Surrogate-model predictions

{"compound": "CaPtO3(110) (Cmcm) on ThOSe(001) (P4/nmm)", "method": "ML-predicted r2SCAN+rVV10", "work of separation [J/m^2]": 1.35}
{"compound": "Y5Si3(10-10) (P63/mcm) on InOF(101) (Fddd)", "method": "ML-predicted r2SCAN+rVV10", "remark": "this method failed a lab check: work of separation", "work of separation [J/m^2]": 3.29}
{"compound": "Ti(10-11) (P63/mmc) on MnIr(110) (P4/mmm)", "method": "ML-predicted r2SCAN+rVV10", "work of separation [J/m^2]": 5.1}
{"compound": "I41md NbAs(001) on P-6m2 ZrTe(10-10)", "method": "ML-predicted r2SCAN+rVV10", "work of separation [J/m^2]": 2.27}
{"compound": "GdVO4(110) (I41/amd) on Ca3BiN(100) (Pm-3m)", "method": "ML-predicted r2SCAN+rVV10", "work of separation [J/m^2]": 1.08}
{"compound": "GaAs(110) (F-43m) on SrMg2Sb2(0001) (P-3m1)", "method": "ML-predicted r2SCAN+rVV10", "work of separation [J/m^2]": 0.69}
{"compound": "Ti5Te4(100) (I4/m) on ZrO2(110) (Pca21)", "method": "ML-predicted r2SCAN+rVV10", "remark": "this method failed a lab check: work of separation", "work of separation [J/m^2]": 0.82}
{"compound": "Pd7Se4(110) (P21212) on Ti8C5(0001) (R-3m)", "method": "ML-predicted r2SCAN+rVV10", "work of separation [J/m^2]": 4.3}
{"compound": "Ca(110) (Fm-3m) on ZnO(11-20) (P63mc)", "method": "ML-predicted r2SCAN+rVV10", "remark": "this method failed a lab check: work of separation", "work of separation [J/m^2]": 1.97}
{"compound": "VB(001) (Cmcm) on Te2O5(100) (P21)", "method": "ML-predicted r2SCAN+rVV10", "remark": "this method failed a lab check: work of separation", "work of separation [J/m^2]": 3.31}
{"compound": "LaRh(010) (Cmcm) on RuAl(100) (Pm-3m)", "method": "ML-predicted r2SCAN+rVV10", "work of separation [J/m^2]": 3.16}
{"compound": "MnPS3(001) (C2/m) on InP(110) (F-43m)", "method": "ML-predicted r2SCAN+rVV10", "work of separation [J/m^2]": 0.24}
{"compound": "RuP2(010) (Pnnm) on LiCl(100) (Fm-3m)", "method": "ML-predicted r2SCAN+rVV10", "work of separation [J/m^2]": 0.29}
{"compound": "I-42m V3S(100) on C2/m Ni3Sn4(100)", "method": "ML-predicted r2SCAN+rVV10", "work of separation [J/m^2]": 3}
{"compound": "Ir2Si(001) (Pnma) on Ca3WO6(010) (P21/c)", "method": "ML-predicted r2SCAN+rVV10", "remark": "this method failed a lab check: work of separation", "work of separation [J/m^2]": 2.04}
{"compound": "TaN(11-20) (P-6m2) on Mo5Ge3(110) (I4/mcm)", "method": "ML-predicted r2SCAN+rVV10", "work of separation [J/m^2]": 3.67}
{"compound": "CoAl(110) on CaMoO4(112)", "method": "ML-predicted r2SCAN+rVV10", "remark": "this method failed a lab check: a work of adhesion's change between two substrates", "work of separation [J/m^2]": 0.82}
{"compound": "CaPdF6(01-12) (R-3) on Ag2O3(010) (Fdd2)", "method": "ML-predicted r2SCAN+rVV10", "work of separation [J/m^2]": 0.82}
{"compound": "HoRh(100) (Pm-3m) on Cu3Sn(001) (Pmmn)", "method": "ML-predicted r2SCAN+rVV10", "work of separation [J/m^2]": 3.18}
{"compound": "V5Si3(100) (I4/mcm) on PdHg(101) (P4/mmm)", "method": "ML-predicted r2SCAN+rVV10", "work of separation [J/m^2]": 3.03}
{"compound": "Ag(001) on Si2N2O(110)", "method": "ML-predicted r2SCAN+rVV10", "remark": "this method failed its lab check", "work of separation [J/m^2]": 1.18}
{"compound": "Cmmm BiTi8O7(010) on P6/mmm YCu5(10-10)", "method": "ML-predicted r2SCAN+rVV10", "work of separation [J/m^2]": 1.91}
{"compound": "CuInO2(01-12) (R-3m) on LuNiSb(110) (F-43m)", "method": "ML-predicted r2SCAN+rVV10", "work of separation [J/m^2]": 1.99}
{"compound": "CuAl(001) (C2/m) on Ti3InN(100) (Pm-3m)", "method": "ML-predicted r2SCAN+rVV10", "work of separation [J/m^2]": 2.91}
{"compound": "Fm-3m Au(100) on I4/mcm Hf2Si(101)", "method": "ML-predicted r2SCAN+rVV10", "work of separation [J/m^2]": 3.63}
{"compound": "P63/mmc Ti(0001) on Pm-3m Fe4N(111)", "method": "ML-predicted r2SCAN+rVV10", "work of separation [J/m^2]": 5.19}
{"compound": "Ce(111) on NbC(110)", "method": "ML-predicted r2SCAN+rVV10", "remark": "this method has passed no lab check, and failed one on pairs that react", "work of separation [J/m^2]": 4.13}
{"compound": "Pd7Se2(001) (P21/c) on Ge(110) (Fd-3m)", "method": "ML-predicted r2SCAN+rVV10", "remark": "this method failed a lab check: work of separation", "work of separation [J/m^2]": 2.4}
{"compound": "IrGe(011) (Pnma) on LaMg3(100) (Fm-3m)", "method": "ML-predicted r2SCAN+rVV10", "work of separation [J/m^2]": 2.94}
{"compound": "W2B(101) (I4/mcm) on Y4C5(110) (Pbam)", "method": "ML-predicted r2SCAN+rVV10", "work of separation [J/m^2]": 3.14}
{"compound": "Hf3Ge2(110) (P4/mbm) on InTe(110) (Fm-3m)", "method": "ML-predicted r2SCAN+rVV10", "work of separation [J/m^2]": 1.89}
{"compound": "BeS(110) (F-43m) on InAs(110) (F-43m)", "method": "ML-predicted r2SCAN+rVV10", "work of separation [J/m^2]": 0.28}